Estimates, from a fitted model

# ML-estimated lattice part of the thermal conductivity [W/(m K)]; ML-estimated heat conductivity [W/(m K)]
Y0.9Gd0.1TaO4 is 3.78 3.0
GaGeTe3 (R-3, No. 148) is 1.34 1.0
Sr2MgSb2 is 1.35 1.1
Te3ErBi2 is 0.76 0.77
Sb2SI is 0.73 0.9
SrCd2Pt2 is 2.33 55
Mn3Sn0.22P0.78 is 5.2 2.6
Ag3SnAs7 (P2_1/m, No. 11) is 0.92 1.0
NbMo2S4 is 6.2 3.3
LuInCr2 is 8.1 7.5
NGeRu2 (Fm-3m) is 7.5 19
Nb0.8Co0.8Ni0.2Sb is 3.13 3.2
VSb0.95Sn0.05Ru is 6.7 9
BiCuFeSe3 is 1.21 1.0
Fe2Si3Ni is 7.7 5.3
GeTe3As (R-3, No. 148) is 0.78 0.8
CaLa2Li16 (R3m, No. 160) is 2.23 22
Mn3As7 is 4.75 3.0
SiAuSn is 3.40 25
Ca5Ga2Sb6 is 1.20 1.4
HfCoBi is 8.7 9
Mo0.5Mn4.5SiP2 is 6.7 4.0
K0.94Ag0.06CuTe is 1.50 1.8
Sr0.98Ru3.6Zn0.4Sb12.08 (Im-3) is 1.69 1.8
LaMg3P3 is 3.80 3.4
ordered AgAl0.4Ga0.6S2 is 0.82 0.76
ZnSiSb2 is 11.3 13